Predictions of a model fitted to DFT for real and hypothetical materials

monoclinic Hf3Te2Se2 (space group C2/m) was studied in ML-r2SCAN, where its elastic constant C13 equals 41 GPa. Within ML-r²SCAN+U, monoclinic CoLa2SbO6 (space group P21/c) is found to have an elastic modulus (E) of 151 GPa.